A fitted model's guesses for real and hypothetical materials (not calculations)

When LaDyTlTe4 (P1) is calculated with ML-r2SCAN+rVV10, the high-frequency edge of the phonon DOS is 166 1/cm. We ran ML-r2SCAN on ScPt2In7 (R-3m) and found that its reflectivity (450 nm) is 61.7 %.